Surrogate-model predictions

cubic YP(100) covered by tetragonal CuAu(001)
functional: ML-estimated r2SCAN+rVV10
work of separation: 2.24 J/m²

tetragonal MoSi$_{2}$(001) covered by cubic LaMg(100)
functional: ML-estimated r2SCAN+rVV10
work of separation: 2.93 J/m²

Pt$_{3}$Sn(111)/monoclinic tungsten trioxide-type WO$_{3}$(001)
functional: ML-estimated r2SCAN+rVV10
remark: this method failed a lab check: a work of adhesion's change between two substrates
work of separation: 0.67 J/m²

hexagonal YCu$_{5}$(10$\bar{1}$0) covered by fcc Cu(100)
functional: ML-estimated r2SCAN+rVV10
work of separation: 2.88 J/m²

orthorhombic TlAgTe(001) covered by tetragonal Zr$_{3}$GeO$_{8}$(103)
functional: ML-estimated r2SCAN+rVV10
work of separation: 0.9 J/m²

Fe(110)/paratellurite-type TeO$_{2}$(101)
functional: ML-estimated r2SCAN+rVV10
remark: this method failed a lab check: a work of adhesion's change between two substrates
work of separation: 1.8 J/m²

hexagonal TiB$_{2}$(10$\bar{1}$1) covered by hexagonal TaB$_{2}$(0001)
functional: ML-estimated r2SCAN+rVV10
work of separation: 4.96 J/m²

Pm-3m NbIr3(100) on Fm-3m La(111)
functional: ML-estimated r2SCAN+rVV10
work of separation: 4.22 J/m²

palmierite-type Sr$_{3}$V$_{2}$O$_{8}$(01$\bar{1}$2) covered by bcc W(110)
functional: ML-estimated r2SCAN+rVV10
remark: this method failed a lab check: work of separation
work of separation: 1.15 J/m²

Pb(111)/litharge-type SnO(001)
functional: ML-estimated r2SCAN+rVV10
remark: this method failed a lab check: a work of adhesion's change between two substrates
work of separation: 0.37 J/m²

cubic SrF$_{2}$(111) covered by C15 MgCu$_{2}$(100)
functional: ML-estimated r2SCAN+rVV10
remark: this method failed a lab check: work of separation
work of separation: 0.71 J/m²

cubic ZrO$_{2}$(110) covered by hexagonal Ru(0001)
functional: ML-estimated r2SCAN+rVV10
remark: this method failed a lab check: work of separation
work of separation: 1.66 J/m²

hexagonal Si$_{3}$N$_{4}$(10$\bar{1}$0) covered by orthorhombic LaFeO$_{3}$(100)
functional: ML-estimated r2SCAN+rVV10
work of separation: 2.83 J/m²

C2/m TaSb2(20-1) on I4/mmm SrO2(001)
functional: ML-estimated r2SCAN+rVV10
remark: this method failed a lab check: work of separation
work of separation: 0.47 J/m²

hexagonal Mg(10$\bar{1}$1) covered by orthorhombic HfSi(210)
functional: ML-estimated r2SCAN+rVV10
work of separation: 1.74 J/m²

hexagonal Ti(10$\bar{1}$0) covered by fcc Ag(100)
functional: ML-estimated r2SCAN+rVV10
work of separation: 3.01 J/m²

Ca(001)/rock salt-type SrO(001)
functional: ML-estimated r2SCAN+rVV10
remark: this method failed a lab check: a work of adhesion's change between two substrates
work of separation: 0.6 J/m²

defect chalcopyrite ZnIn$_{2}$Se$_{4}$(100) covered by orthorhombic SrNbO$_{3}$(101)
functional: ML-estimated r2SCAN+rVV10
remark: this method failed a lab check: work of separation
work of separation: 1.21 J/m²

cubic LuRh$_{2}$(111) covered by orthorhombic W$_{2}$C(010)
functional: ML-estimated r2SCAN+rVV10
work of separation: 4.79 J/m²

α-ThSiO$_{4}$(110) covered by orthorhombic SrSi$_{6}$N$_{8}$(100)
functional: ML-estimated r2SCAN+rVV10
work of separation: 1.82 J/m²

cubic Fe(111) covered by hexagonal TiB$_{2}$(0001)
functional: ML-estimated r2SCAN+rVV10
work of separation: 4.9 J/m²

R-3 La4Ti3O12(0001) on I41/amd ScPO4(110)
functional: ML-estimated r2SCAN+rVV10
work of separation: 1.23 J/m²

zinc-blende ZnTe(100) covered by half-Heusler TaRuSb(100)
functional: ML-estimated r2SCAN+rVV10
work of separation: 1.79 J/m²

tetragonal NbPd$_{3}$(112) covered by tetragonal MoO$_{2}$(101)
functional: ML-estimated r2SCAN+rVV10
work of separation: 3.09 J/m²